Na in Ti at 650 K by ML-DFT (r2SCAN) => Gibbs energy of GB segregation -0.26 eV
Ru alloyed with C (T = 600 K) by ML-DFT (r2SCAN) => Gibbs energy of GB segregation -1.07 eV
Ag alloyed with Pb (T = 400 K) by ML-DFT (r2SCAN) => Gibbs energy of GB segregation -0.34 eV
Ir in Ni at 700 K by ML-DFT (r2SCAN) => Gibbs energy of GB segregation -0.21 eV
W alloyed with Al (T = 600 K) by ML-DFT (r2SCAN) => Gibbs energy of GB segregation -0.56 eV
Au in Ta at 600 K by ML-DFT (r2SCAN) => Gibbs energy of GB segregation -0.55 eV
Ti alloyed with Bi (T = 900 K) by ML-DFT (r2SCAN) => Gibbs energy of GB segregation -0.37 eV
Mo alloyed with K (T = 650 K) by ML-DFT (r2SCAN) => Gibbs energy of GB segregation -2.27 eV
Ag alloyed with Se (T = 850 K) by ML-DFT (r2SCAN) => Gibbs energy of GB segregation -0.30 eV
Se in Ni at 500 K by ML-DFT (r2SCAN) => Gibbs energy of GB segregation -0.93 eV
Ni alloyed with S (T = 800 K) by ML-DFT (r2SCAN) => Gibbs energy of GB segregation -1.20 eV
Al alloyed with Ca (T = 650 K) by ML-DFT (r2SCAN) => Gibbs energy of GB segregation -1.08 eV
Ag alloyed with Ga (T = 600 K) by ML-DFT (r2SCAN) => Gibbs energy of GB segregation -0.19 eV
Rh alloyed with Bi (T = 700 K) by ML-DFT (r2SCAN) => Gibbs energy of GB segregation -0.92 eV
Al alloyed with Zn (T = 750 K) by ML-DFT (r2SCAN) => Gibbs energy of GB segregation -0.16 eV
Au alloyed with Mn (T = 500 K) by ML-DFT (r2SCAN) => Gibbs energy of GB segregation -0.05 eV
Al alloyed with C (T = 450 K) by ML-DFT (r2SCAN) => Gibbs energy of GB segregation -0.51 eV
Ru alloyed with Nb (T = 500 K) by ML-DFT (r2SCAN) => Gibbs energy of GB segregation -0.33 eV
Ti alloyed with Cu (T = 500 K) by ML-DFT (r2SCAN) => Gibbs energy of GB segregation -0.40 eV
Co alloyed with Zn (T = 900 K) by ML-DFT (r2SCAN) => Gibbs energy of GB segregation -0.16 eV
Cu alloyed with Ca (T = 450 K) by ML-DFT (r2SCAN) => Gibbs energy of GB segregation -1.41 eV
La in Pt at 600 K by ML-DFT (r2SCAN) => Gibbs energy of GB segregation -1.40 eV
Cu alloyed with Ga (T = 700 K) by ML-DFT (r2SCAN) => Gibbs energy of GB segregation -0.22 eV
Cu alloyed with N (T = 750 K) by ML-DFT (r2SCAN) => Gibbs energy of GB segregation -0.58 eV